Approximate values from a learned model (not first-principles results):

Calculations on TaNi2 on BAs(001) with ML-r2SCAN with HSE06 band edges (remark: this method failed a lab check) yield a Schottky barrier height for electrons of 1.3 eV. With ML-r2SCAN+rVV10, we obtain for Sr4B6O12Te in I-43m a ΔH_f of -2.9 eV/atom. With ML-r2SCAN+rVV10 with HSE06 band edges, we obtain for I4/mmm Th2N2Te(103) on Pna21 BeSiN2(010) a valence band offset E_v(film) − E_v(substrate) of 2.1 eV. With ML-r2SCAN+rVV10 with HSE06 band edges, we obtain for 1L-GeSe contacted by V (110) (remark: this method failed a lab check) a Schottky barrier height for electrons of 1.0 eV.